# ML estimates for possibly hypothetical materials (not simulated directly)

We ran ML-r²SCAN+rVV10 on PdCoO$_2$(01-12) deposited on Bi$_2$O$_2$Se(103) (remark: this method failed a lab check) and found that its W$_{sep}$ is 1.07 J/m². We ran ML-r²SCAN with HSE06 band edges on Si-site Al in tetragonal AgGaSiS$_4$ (I-4) (remark: further charges may be stable) and found that its E(0/−1) - E$_{VBM}$ is 0.63 eV. We ran ML-r²SCAN with hybrid band edges on 4H-SiC with an a-Hf$_3$N$_4$ overlayer (remark: a learned potential made the glass; this method failed a lab check) and found that its E$_c$(insulator) - E$_c$(semiconductor) is -0.42 eV. When a-SiO$_2$ with a PtSc overlayer is calculated with ML-DFT (r2SCAN) (remark: a learned potential made the glass; this method failed a lab check), the effective metal work function is 3.46 eV. When Cs6CdBr8 (Fm-3m) is calculated with ML-r²SCAN and r²SCAN+rVV10, the ε$_∞$ is 2.56. When amorphous Sb$_{53}$Te$_{30}$Se$_{17}$ is calculated with ML-r²SCAN+rVV10 (remark: a learned potential made the glass), the Young's modulus E is 23.1 GPa. When monolayer HfSe2 on Ir(111) is calculated with ML-r²SCAN+rVV10 with HSE06 band edges (remark: this method failed a lab check), the Schottky barrier to the conduction band is 0.43 eV. We ran ML-r²SCAN+rVV10 on amorphous Sn$_{0.62}$In$_{0.32}$Ga$_{0.06}$O$_{1.81}$ (remark: a learned potential made the glass) and found that its mass density ρ$_m$ is 6.63 g cm⁻³. When amorphous Ti54Al24Si22 oxynitride with 28% N is calculated with ML-r²SCAN with HSE06's shift (remark: a learned potential made the glass; this method failed a lab check), the estimated Tauc gap is 3.48 eV. We ran ML-HSE06 + SOC on a Ge/Al$_{0.6875}$Ga$_{0.3125}$P heterostructure, coherently strained to (001)-oriented GaAs (remark: this method failed a lab check) and found that its E$_c$(second layer) - E$_c$(first layer) is -0.26 eV. When orthorhombic Ba$_2$CuIrO$_6$(103) surface (Imm2) is calculated with ML-DFT (r2SCAN), the γ$_{surf}$ is 0.78 J/m². When monoclinic Ti$_2$WO$_6$(010) surface (C2/m) (from the bulk band edges) is calculated with ML-hybrid DFT (HSE06), the ionization potential is 5.46 eV. We ran ML-r²SCAN+rVV10 with HSE06 band edges on Ca(001) on top of Al-terminated LiAlO$_2$(101) and found that its Schottky barrier to the conduction band is 1.79 eV. When AgSnBr3 (R3c) is calculated with ML-hybrid DFT (HSE06), the estimated E$_g$ is 3.34 eV. When orthorhombic LiCa$_2$BAs$_2$Se (P2$_1$2$_1$2$_1$) is calculated with ML-DFT (r2SCAN), the estimated E$_g$ is 1.57 eV. We ran ML-DFT (r2SCAN) on tetragonal Zr$_3$Ti$_2$GeO$_{12}$ (I4$_1$/a) and found that its ε$_∞$ is 5.25.